Estimated by a model fitted to DFT

| Compound | Theory | Remark | Ideal work of separation [J/m^2] |
|---|---|---|---|
| film of orthorhombic Cu2GeTe3(010) on monoclinic NbSb2(001) | surrogate r²SCAN+rVV10 | - | 1.54 |
| film of rhombohedral NiS(11-20) on trigonal SnS2(0001) | surrogate r²SCAN+rVV10 | this method failed a lab check: work of separation | 0.27 |